Surrogate-model predictions

Formula  Symmetry  Case  Theory  Remark  Result
zinc-blende ZnSe  -  +3 state of mobile interstitial Y  ML-r2SCAN  -  kinetic barrier to long-range diffusion 1.42 eV
hexagonal La2O3  -  interstitial Na next to an O interstitial  ML-predicted HSE06  shallow levels aren't counted  +1/-1 thermodynamic level below the CBM 3.31 eV
β-Ga2O3  -  substitutional Lu on the Ga site with Zn on the Ga sublattice as its nearest neighbour  ML-estimated HSE06  -  stabilization energy of the pair in Lu_Ga(0) + Zn_Ga(+1) → Lu_Ga–Zn_Ga(+1) 0.08 eV
CoSi2  -  vacancy-mediated Li_Co (V_Co partner), fluorite-type  ML-r2SCAN  -  kinetic barrier to long-range diffusion 2.33 eV
wurtzite GaN  P63mc  missing Ga atom next to a Li interstitial  ML-estimated HSE06  -  binding energy (positive if they attract) (v_Ga(0) + Li_i(+1) → v_Ga–Li_i(+1)) 1.09 eV
AlN  P63mc  phosphorus migration by the vacancy mechanism, wurtzite, on N's site, paired with a vacancy of N, charge -1  ML-estimated HSE06  -  migration barrier 5.03 eV
HfO2  Pca21  F_i interstitial next to a Ni interstitial  ML-HSE06  shallow levels aren't counted  E(+3/+2) − E_VBM 1.08 eV
bixbyite In2O3  -  nearest-neighbour pair of Ca occupying one In site and interstitial F  ML-estimated HSE06  -  pair binding energy for a Fermi level at the conduction band's bottom -0.02 eV
4H-SiC  -  Mg on Si's site next to S on Si's site  surrogate HSE06  -  binding energy (positive if they attract) (Fermi level at the valence band's top) 0.37 eV
Hf0.5Zr0.5O2 in hafnia's polar orthorhombic form, with Hf and Zr in alternate (001) planes  -  Si_Hf substitutional defect adjacent to K on the Hf sublattice  estimated HSE06  -  binding energy (positive if they attract) (K_Hf(+1) + Si_Hf(0) → K_Hf–Si_Hf(+1)) 1.91 eV
m-ZrO2  -  lanthanum substituting for zirconium next to manganese in place of one zirconium atom  ML-estimated HSE06  shallow levels aren't counted  thermodynamic charge transition level (+1/0) from the valence band 0.83 eV
alpha-Al2O3  -  complex of an interstitial H atom and Si at a site normally held by O at nearest-neighbour separation  ML-HSE06  shallow levels aren't counted  thermodynamic charge transition level (+3/+1) from the valence band 2.6 eV
zinc-blende GaSb  -  Ga in place of one Sb atom paired with a C atom at an interstitial site  ML-estimated HSE06  -  binding energy (Fermi level at the valence band's top) 1.7 eV
2H-WSe2  -  Mo on W's site next to interstitial K  ML-estimated HSE06  -  equilibrium binding energy at mid-gap -0.08 eV
germanium  -  vacancy-mediated Si_Ge (V_Ge partner) in the -1 charge state  ML-HSE06  -  migration enthalpy 1.17 eV
diamond cubic Si  Fd-3m  extra, interstitial F atom beside an extra, interstitial Co atom  ML-HSE06  -  complex binding energy, Co_i(+1) + F_i(-1) → Co_i–F_i(0) 0.95 eV